These calculated values have been blurred a little, so none is exact

hafnium oxide in Pca2_1, complex formed by an O-site vacancy and a Ti dopant on a Hf site by approximate HSE06 hybrid DFT (remark: the host may rearrange around Ti_Hf(+2)) → E_bind for Fermi level at the host's own trapped hole's level (isolated defects minus complex) 0.54 eV